Machine-learning estimates, not calculations

| Compound | Functional | Remark | Work of separation [J/m²] |
|---|---|---|---|
| P-3m1 Co2AlSi2(01-11) on Fm-3m K2Te(111) | estimated r2SCAN+rVV10 | this method failed a lab check: work of separation | 0.44 |
| CuPd(110) on TiSi2(010) (C54 structure) | estimated r2SCAN+rVV10 | this method has passed no lab check, and failed one on pairs that react | 3.65 |
| Na (110) covered by Mo₃Al₂C (100) | estimated r2SCAN+rVV10 | - | 1.49 |
| KAuO₂ (011) covered by MgV₂O₆ (101̄) | estimated r2SCAN+rVV10 | - | 0.64 |
| AgMg(110) on SnO2(100) (rutile structure) | estimated r2SCAN+rVV10 | this method failed a lab check: a work of adhesion's change between two substrates | 1.84 |
| Ta₂AlC (0001) covered by ScAl₃ (111) | estimated r2SCAN+rVV10 | - | 4.04 |
| Pd₃Sn (110) covered by FeCo (110) | estimated r2SCAN+rVV10 | - | 3.53 |
| P21/m TaSe3(001) on Fm-3m Co2MnAl(110) | estimated r2SCAN+rVV10 | - | 1.58 |
| Ta₅B₆ (010) covered by Li (110) | estimated r2SCAN+rVV10 | - | 2.7 |
| Fm-3m ThSe(100) on F-43m LuNiSb(110) | estimated r2SCAN+rVV10 | this method failed a lab check: work of separation | 1.72 |
| F-43m BeTe(110) on P21/c La2Si2O7(011) | estimated r2SCAN+rVV10 | - | 0.65 |
| CsBr (110) covered by BaZnOS (001) | estimated r2SCAN+rVV10 | - | 0.28 |
| In₄Te₃ (010) covered by ScAuSn (110) | estimated r2SCAN+rVV10 | - | 1.01 |
| P21/c HfO2(10-1) on I41/a SrWO4(101) | estimated r2SCAN+rVV10 | - | 0.97 |
| δ-NbN (100) covered by RuO₂ (100) | estimated r2SCAN+rVV10 | - | 3.15 |
| SrSnO₃ (010) covered by NaInSe₂ (101̄4) | estimated r2SCAN+rVV10 | - | 1.3 |